Formula	Symmetry	System	Functional	Remark	Result
Ca6Te5Se(010) surface	C2/m, no. 12	from the bulk band edges	ML-HSE06	-	ionization potential 4.99 eV
film of Au(111) on orthorhombic perovskite-type LaScO3(010)	-	-	ML-r2SCAN+rVV10 with HSE06 band edges	-	electron barrier 3.99 eV
CsKInSb	P-1, no. 2	-	ML-PBEsol	-	shear modulus 6.1 GPa
BaHg2(100) surface	Fd-3m, no. 227	-	ML-r2SCAN	-	adsorption energy of O by r2SCAN -0.75 eV
La3Pt2Al4	C2/m, no. 12	-	ML-r2SCAN	-	formation energy -0.87 eV/atom
silicon zirconium oxide glass (Si0.59Zr0.41O2)	-	-	ML-r2SCAN with HSE06's shift	a learned potential made the glass; this method failed a lab check	predicted Tauc gap 5.71 eV
ordered K0.75Na0.25Si	P2_1/c, no. 14	-	ML-r2SCAN	-	predicted band gap 1.70 eV
Nb(110) on CaSnO3(001) (orthorhombic perovskite structure)	-	-	ML-r2SCAN+rVV10 with HSE06 band edges	-	electron barrier 0.11 eV
Sc2Rh2Ga3(001) surface	C2/m, no. 12	-	ML-r2SCAN	-	surface energy 1.46 J/m2
Sb2TeS2(01-12) surface	R-3m, no. 166	-	ML-RPBE	-	adsorption energy of H by RPBE 0.60 eV
Sr2InTeS5(130) surface	Cmc2_1, no. 36	-	ML-r2SCAN+rVV10	-	work function 4.47 eV
Cd2GeSiAs4	I-4	-	ML-r2SCAN+rVV10	-	predicted band gap 0.61 eV